Estimated by a model fitted to DFT

When Be(0001) in contact with Sr-terminated orthorhombic perovskite-structured SrSnO3(010) is calculated with ML-predicted r2SCAN+rVV10 (remark: this method failed a lab check: a work of adhesion's change between two substrates), the work of separation W_sep is 0.99 J/m².

When a V3B4(110)/NiSi(001) junction is calculated with ML-predicted r2SCAN+rVV10, the work of separation W_sep is 3.33 J/m².

We ran ML-predicted r2SCAN+rVV10 on a Ta(100)/ZnSnAs2(110) junction (remark: this method failed a lab check: work of separation) and found that its work of separation W_sep is 2.93 J/m².

When P6/mmm LaZn5(0001) on F-43m ZnS(110) is calculated with ML-predicted r2SCAN+rVV10 (remark: this method failed a lab check: work of separation), the work of separation W_sep is 1.05 J/m².

We ran ML-predicted r2SCAN+rVV10 on a BiAlO3(11-20)/SrTiO3(110) junction and found that its work of separation W_sep is 2.99 J/m².

We ran ML-predicted r2SCAN+rVV10 on Rh(111) in contact with ZrO2(001) (tetragonal zirconia type) (remark: this method failed a lab check: a work of adhesion's change between two substrates) and found that its work of separation W_sep is 1.5 J/m².

When a SrHg(100)/CoB(210) junction is calculated with ML-predicted r2SCAN+rVV10, the work of separation W_sep is 2.67 J/m².

We ran ML-predicted r2SCAN+rVV10 on R-3m Ge4As2Te7(0001) on R-3m Bi2Se3(0001) and found that its work of separation W_sep is 0.33 J/m².

When a Co2Si(001)/Cs(110) junction is calculated with ML-predicted r2SCAN+rVV10, the work of separation W_sep is 1.01 J/m².

When a TmAu(100)/PtSi(011) junction is calculated with ML-predicted r2SCAN+rVV10, the work of separation W_sep is 3.47 J/m².

When a Pd(111)/InP(111)A junction is calculated with ML-predicted r2SCAN+rVV10 (remark: this method failed a lab check: work of separation), the work of separation W_sep is 2.79 J/m².

We ran ML-predicted r2SCAN+rVV10 on La(001) in contact with lithium niobate-structured LiTaO3(10−10) (remark: this method failed a lab check: a work of adhesion's change between two substrates) and found that its work of separation W_sep is 1.54 J/m².

When a ZrTe2(0001)/Tc(10-10) junction is calculated with ML-predicted r2SCAN+rVV10, the work of separation W_sep is 1.61 J/m².

We ran ML-predicted r2SCAN+rVV10 on a ZrIr3(100)/CuRhO2(01-12) junction (remark: this method failed a lab check: work of separation) and found that its work of separation W_sep is 3.24 J/m².

We ran ML-predicted r2SCAN+rVV10 on a ThRh3(111)/MoC(10-10) junction and found that its work of separation W_sep is 4.3 J/m².

When R-3m KNdS2(10-14) on R3m BaTiO3(11-20) is calculated with ML-predicted r2SCAN+rVV10, the work of separation W_sep is 0.86 J/m².

We ran ML-predicted r2SCAN+rVV10 on Pt3Sn(111) on GaN(11−20) (wurtzite structure) (remark: this method failed its lab check) and found that its work of separation W_sep is 2.1 J/m².

We ran ML-predicted r2SCAN+rVV10 on a BaAg2(011)/ZrCoBi(110) junction (remark: this method failed a lab check: work of separation) and found that its work of separation W_sep is 1.62 J/m².

When a CdTe(110)/BaZnOS(110) junction is calculated with ML-predicted r2SCAN+rVV10, the work of separation W_sep is 0.8 J/m².

We ran ML-predicted r2SCAN+rVV10 on P42/mnm Ti2N(110) on Fm-3m Rh(110) and found that its work of separation W_sep is 6.31 J/m².

We ran ML-predicted r2SCAN+rVV10 on a FeAl6(111)/tetragonal MoO2(001) junction and found that its work of separation W_sep is 2.34 J/m².

We ran ML-predicted r2SCAN+rVV10 on a Gd2BiO2(001)/FePd(101) junction and found that its work of separation W_sep is 3.05 J/m².

When a Sr2NI(0001)/BaCu2S2(101) junction is calculated with ML-predicted r2SCAN+rVV10, the work of separation W_sep is 0.94 J/m².

When a CoSn(20-21)/BaTe(100) junction is calculated with ML-predicted r2SCAN+rVV10 (remark: this method failed a lab check: work of separation), the work of separation W_sep is 0.71 J/m².

We ran ML-predicted r2SCAN+rVV10 on P-3m1 HfS2(0001) on Pa-3 MgSe2(110) and found that its work of separation W_sep is 0.24 J/m².

When a Ni2B(211)/Ti3Al(10-10) junction is calculated with ML-predicted r2SCAN+rVV10, the work of separation W_sep is 4.78 J/m².

We ran ML-predicted r2SCAN+rVV10 on a PtGe(001)/Bi2TeO6(010) junction (remark: this method failed a lab check: work of separation) and found that its work of separation W_sep is 1.47 J/m².

We ran ML-predicted r2SCAN+rVV10 on a CaMgC2O6(10-11)/Rb2Se(111) junction and found that its work of separation W_sep is 0.55 J/m².

We ran ML-predicted r2SCAN+rVV10 on a Dy(0001)/LaTaO4(001) junction (remark: this method failed a lab check: work of separation) and found that its work of separation W_sep is 1.64 J/m².

When P-6m2 NbN(10-10) on I41/amd Sn(100) is calculated with ML-predicted r2SCAN+rVV10, the work of separation W_sep is 1.06 J/m².

We ran ML-predicted r2SCAN+rVV10 on a CuFeO2(01-12)/SnSe(010) [Cmcm] junction and found that its work of separation W_sep is 0.65 J/m².

When a Ta6S(100)/SiC(110) [F-43m] junction is calculated with ML-predicted r2SCAN+rVV10 (remark: this method failed a lab check: work of separation), the work of separation W_sep is 3.45 J/m².